In place of calculations or measurements, all entries below give a machine-learned model's estimate of what the named method would yield. Some random noise has been added.

As for nitrogen occupying one Si site at the boundary between Si (100) and a film of Y2Au (relaxed from COD 2018284) (remark: an idealized interface), the segregation energy (energy change on moving the dopant from inside the semiconductor to its most stable interface site) with ML-estimated r2SCAN meta-GGA comes out at about -3.0 eV.
Question: For N on Si's site next to Sn on Ge's site in zinc-blende SiGe (F-43m, an ordered alloy), what is the binding energy for neutral pair from neutral constituents (positive means attraction) in ML-estimated HSE06 hybrid DFT? Answer: 0.7 eV.
Turning to an interface between ZrGe (FeB type) and Si (100) containing substitutional arsenic on the Si site (remark: an idealized interface), the ML-estimated r2SCAN meta-GGA interface segregation energy (lowest-energy interface site minus semiconductor bulk site) amounts to -1.3 eV.
Q: What is the ML-estimated r2SCAN meta-GGA film-substrate work of separation (including relaxation, with the impurity remaining on the surface where it is more stable) for an overlayer of Co (0001) on Al-terminated 211 MAX-structured Ti2AlN (0001) with 2.9 atoms/nm² of titanium at the buried interface (remark: not checked against measurements)? A: 3.63 J m-2.
Property: interfacial dopant segregation energy; system: a single nickel interstitial at the junction of ScGe and Si (100) (remark: an idealized interface); ML-estimated r2SCAN meta-GGA value: -1.3 eV.
Going by ML-estimated HSE06 hybrid DFT, the association energy (neutral pair from neutral constituents, positive if bound) for the carbon-molybdenum pair (Cᵢ–Moᵢ) in HfO₂ (No. 29) should be 2.8 eV.
Modelling the sodium interstitial located at the Si (111)/V3Ge boundary (remark: an idealized interface) with ML-estimated r2SCAN meta-GGA, one finds that the segregation energy (energy change on moving the dopant from inside the semiconductor to its most stable interface site) is -0.71 eV.
Within ML-estimated r²SCAN+rVV10, the relaxed work of separation (impurity left on the energetically preferred surface) for Ti (0001)/FeB-structured TiB (210) with nitrogen at an areal density of 5.1 nm^-2 between film and substrate (remark: this method has passed no lab check, and failed one on pairs that react) comes to about 4.2 J m-2.
The ML-estimated r2SCAN meta-GGA number for the work of separation of anti-anatase-structured Mo2N (001) covered first with phosphorus impurities at 5.5e14 cm⁻² and then with Mo (110) (remark: not checked against measurements) is about 2.71 J m-2.
ML-estimated r2SCAN meta-GGA predicts the relaxed work of adhesion for the Cu (111)/MnP-structured NiGe (210) interface with zirconium at a dose of 7.0e14 cm^-2 (remark: not checked against measurements) to be about 2.37 J m-2.
When CuZn (110) on CuAl2-structured Ni2B (101) with an amount of magnesium equivalent to 0.56 ML between them (remark: not checked against measurements) is treated with ML-estimated r2SCAN meta-GGA, the separation energy per unit area (after relaxation, impurity kept on the side that minimizes the energy) is 1.8 J m-2.
